Estimates, from a fitted model

Columns: ML-estimated band gap [eV]; ML-estimated thermal conductivity [W m⁻¹ K⁻¹]; ML-estimated bulk modulus [GPa]; ML-estimated formation enthalpy [eV/at.]
Na$_{2}$Sb$_{4}$O$_{11}$ 3.36 7.6 130 -1.72
PbCr1.75Mn0.25O4 1.93 2.65 130 -2.00
CuIn0.08Cl0.92 2.59 0.61 38 -0.67
CoC$_{2}$(ON)$_{2}$ 3.86 4.25 37 -0.49
Be0.95Zn0.05O 9.03 42.5 200 -3.06
ZnCd$_{3}$(SBr$_{2}$)$_{2}$ 2.98 0.86 28 -0.99
R3 AlCd$_{0.9}$Ni$_{1.1}$SbO$_{6}$ 3.00 4.29 180 -1.98
InPbAgSe3 1.14 0.394 35 -0.46
Ba$_{2}$Y$_{2}$Ge$_{11}$N$_{18}$ 3.25 5.2 140 -0.58
Ho$_{2}$S$_{2.82}$Te$_{0.18}$ 2.31 1.41 77 -2.29
K$_{2}$H$_{3}$Si$_{3}$N$_{3}$O$_{4}$ 5.95 2.63 48 -1.78
TiC(GeTe4)2 0.41 0.95 21 -0.11
Sn$_{0.3}$Ge$_{0.7}$Br$_{2}$ 2.87 0.66 18 -0.68
K$_{2}$Ti$_{3}$BeSiS$_{10}$ 1.67 0.99 31 -1.37
Ru$_{0.85}$Fe$_{0.15}$S$_{1.9}$ 1.15 12.1 180 -0.68
Ta$_{11}$(CuN$_{15}$)$_{2}$ 1.29 8.5 250 -0.58
LaHg$_{3}$(SnCl$_{3}$)$_{2}$ 2.77 0.347 27 -1.29
SrHgSnSe$_{4}$ 2.06 0.52 32 -0.90
Sr0.7Li2Eu0.3GeS4 2.57 1.49 45 -1.45
BiI$_{0.41}$Cl$_{0.59}$ 0.29 0.65 22 -0.50
TlInSiSe$_{4}$ 2.10 0.53 24 -0.60
I-42d CuSc0.1Al0.9Se2 2.61 1.92 73 -0.82
Mn$_{0.6}$Co$_{0.4}$BiO$_{3}$ 1.37 1.67 100 -1.52
K2Er2P2S9 3.12 1.34 28 -1.37